These calculated values have been blurred a little, so none is exact.

Evaluating the p-type SBH for a TaC(100) (Fm-3m) contact to ZrO2(111) (Fm-3m) (remark: this method failed a lab check: a barrier's change between two metals on one substrate) with approximate r2SCAN+rVV10 with HSE06 band edges gives 4.04 eV.
Our approximate r2SCAN+rVV10 with HSE06 band edges estimate of the valence-band edge of TeO2 above that of In2Se3-oct for In2Se3-oct on TeO2 (remark: this method failed a lab check: barrier for holes) is about 0.2 eV.
The entry for the In(Si)–Ga(Si) complex in diamond cubic silicon records the approximate r²SCAN (0/-) CTL above the VBM as about 0.8 eV.
The table lists the approximate HSE06 + SOC segregation energy E_seg from the bulk for As_Si at the a-Ni0.50(Si,Ge)0.50/Si0.5Ge0.5 contact (sample 4, plane 2, site 1, neighbours: 3 Ge, 1 Si) as about -1.4 eV.
When the In2Se3-oct/WSTe vdW heterojunction (remark: unreliable, as it has next to no gap; this method failed a lab check: barrier for holes) is treated with approximate r2SCAN+rVV10 with HSE06 band edges, the valence-band edge of WSTe above that of In2Se3-oct is 1.03 eV.
Our approximate HSE estimate of the pairing energy for neutral pair from neutral constituents (energy cost of separating the pair) for Ta on Zr's site next to a vacancy of O in monoclinic ZrO2 (P21/c) is 0.45 eV.
Approximate HSE | the F(O)–B(Si) complex in α-quartz silicon dioxide (P3221, no. 154) (remark: B_Si–F_O(-2) has rearranged away from the named sites) | metastable (-/2-) CTL below the CBM | 2.01 eV
Q: What is the approximate HSE pairing energy for neutral pair from neutral constituents (energy cost of separating the pair) for Ti on Ga's site next to Zn on Ga's site in β-Ga2O3 (C2/m)? A: about 3.27 eV.
Checked the approximate r²SCAN work of adhesion W_ad for rigid separation for crystalline NbVC2/a-Al2O3, interfacial oxygen 2 nm⁻² (remark: a learned potential made the glass) and got 1.64 J/m^2.
